Estimated by a model fitted to DFT

| compound | system | functional | remark | transition level above valence band (0/-1) [eV] |
|---|---|---|---|---|
| bulk 2H-WSe2 | Mn on the W site next to a Ta atom occupying a W site | ML-predicted HSE06 | shallow levels aren't counted | 0.99 |